{"formula": "YSc₂N₃", "sg": "P3̄m1", "case": "barium atom occupying a nitrogen lattice site", "xc": "ML-HSE06", "remark": "further charges may be stable", "(+1/0) donor level above the valence band [eV]": 0.88}
{"formula": "amorphous As89Sn11 oxide", "xc": "ML-r2SCAN+rVV10", "remark": "a learned potential made the glass", "density [g/cc]": 4.29}